Predictions of a model fitted to DFT for real and hypothetical materials

Within ML-r2SCAN, crystalline Mo3Ni on amorphous HfO2 (remark: a learned potential made the glass; this method failed a lab check) is found to have an effective work function of 4.06 eV.
crystalline Ni3Al on amorphous HfSiO4 was studied in ML-r2SCAN (remark: a learned potential made the glass; this method failed a lab check), where its effective work function equals 4.71 eV.
a crystalline Ti$_{3}$Hf/ZrO$_{2}$ stack was studied in ML-r2SCAN (remark: a learned potential made the glass; this method failed a lab check), where its effective work function equals 3.55 eV.
Within ML-r2SCAN, a CuTi/ZrO$_{2}$ stack (remark: a learned potential made the glass; this method failed a lab check) is found to have an effective work function of 3.82 eV.
Within ML-r2SCAN, a crystalline Ta$_{3}$TiN$_{4}$/ZrO$_{2}$ stack (remark: a learned potential made the glass; this method failed a lab check) is found to have an effective work function of 3.97 eV.
Within ML-r2SCAN, a La$_{3}$Mg/ZrO$_{2}$ stack (remark: a learned potential made the glass; this method failed a lab check) is found to have an effective work function of 3.57 eV.
Within ML-r2SCAN, a crystalline HfTiC$_{2}$/Al$_{2}$O$_{3}$ stack, with 2 interfacial O atoms per nm² (remark: a learned potential made the glass; this method failed a lab check) is found to have an effective work function of 3.59 eV.
Within ML-r2SCAN, a crystalline NbCr/ZrO$_{2}$ stack, with 2 interfacial O atoms per nm² (remark: a learned potential made the glass; this method failed a lab check) is found to have an effective work function of 3.72 eV.